These calculated values have been blurred a little, so none is exact.

Our approximate r2SCAN+rVV10 with HSE06 band edges estimate of the barrier height Φ_Bp for a HoMg (111) (Pm-3m) contact to AlF3 (0001) (R-3c) (remark: this method failed a lab check: a barrier's change between two metals on one substrate; 4f levels left out) is about 9.10 eV.
We report the approximate r2SCAN+rVV10 with HSE06 band edges barrier height Φ_Bp for a HfSi (210) (Pnma) contact to Sr2Sn (100) (Pnma) (remark: this method failed a lab check: a barrier's change between two metals on one substrate) as about -0.41 eV.
We consider a Pd2B (010) (Pnnm) contact to SnSe (010) (Cmcm) (remark: this method failed a lab check: a barrier's change between two metals on one substrate), for which the approximate r2SCAN+rVV10 with HSE06 band edges barrier height Φ_Bp is about 0.6 eV.
If you need the barrier height Φ_Bp for the a-Al2O3–TaZr interface (remark: a learned potential made the glass; doubtful), approximate r2SCAN with HSE06 band edges gives about 4.4 eV.
According to approximate r2SCAN+rVV10 with HSE06 band edges, the barrier height Φ_Bp for I4/mmm Mn2Au(001) on Cmc21 Ca3Ti2O7(100) (remark: this method failed a lab check: a barrier's change between two metals on one substrate) equals about 3.5 eV.
Result for the a-ZrO2–crystalline W3Au interface, with 4.5 interfacial O atoms per nm² (remark: a learned potential made the glass; doubtful), approximate r2SCAN with HSE06 band edges level, barrier height Φ_Bp: about 3.00 eV.
The short answer is that the approximate r2SCAN+rVV10 with HSE06 band edges barrier height Φ_Bp for an AuZn (100) (Pm-3m) contact to BaTiO3 (100) (P4mm) (remark: this method failed a lab check: a barrier's change between two metals on one substrate) is 2.9 eV.
Approximate r2SCAN with HSE06 band edges barrier height Φ_Bp for PtIn2 on Si(001) (remark: this method failed its lab check): 0.6 eV.
Modelling a film of PtTe on ZnO (000-1) (remark: this method failed its lab check) with approximate r2SCAN with HSE06 band edges, one finds that the barrier height Φ_Bp is about 1.20 eV.
The barrier height Φ_Bp that approximate r2SCAN with HSE06 band edges assigns to the a-SiO2–Al3Ga interface (remark: a learned potential made the glass; doubtful) is 5.60 eV.
The short answer is that the approximate r2SCAN+rVV10 with HSE06 band edges barrier height Φ_Bp for a LaCu2 (0001) (P6/mmm) contact to Zr2N2S (0001) (P63/mmc) (remark: this method failed a lab check: a barrier's change between two metals on one substrate) is about 1.30 eV.
Turning to a film of Sc5Si3 on AlN (10-10) (remark: this method failed its lab check), the approximate r2SCAN with HSE06 band edges barrier height Φ_Bp amounts to 4.4 eV.
With approximate r2SCAN+rVV10 with HSE06 band edges, the barrier height Φ_Bp for a Ni3Sn4 (100) (C2/m) contact to Bi2Al4O9 (001) (Pbam) (remark: this method failed a lab check: a barrier's change between two metals on one substrate) is about 2.41 eV.
Applied to a Ti2AlN (0001) (P63/mmc) contact to Sb2S3 (101) (Pnma) (remark: this method failed a lab check: a barrier's change between two metals on one substrate), approximate r2SCAN+rVV10 with HSE06 band edges gives the barrier height Φ_Bp as about 0.52 eV.
The entry for a film of ScIr on β-Ga2O3 (001) (remark: this method failed its lab check) records the approximate r2SCAN with HSE06 band edges barrier height Φ_Bp as 4.2 eV.
If you need the barrier height Φ_Bp for a Zr3Si (110) (P42/n) contact to AlP (110) (F-43m) (remark: this method failed a lab check: a barrier's change between two metals on one substrate), approximate r2SCAN+rVV10 with HSE06 band edges gives 1.5 eV.
If approximate r2SCAN+rVV10 with HSE06 band edges is used for a Pt2Si (101) (I4/mmm) contact to SrSi6N8 (010) (Imm2) (remark: this method failed a lab check: a barrier's change between two metals on one substrate), the resulting barrier height Φ_Bp is 1.6 eV.
With exchange and correlation described by approximate r2SCAN+rVV10 with HSE06 band edges, the barrier height Φ_Bp for a PrMg2 (110) (Fd-3m) contact to BAs (110) (F-43m) (remark: this method failed a lab check: a barrier's change between two metals on one substrate; 4f levels left out) is 1.0 eV.
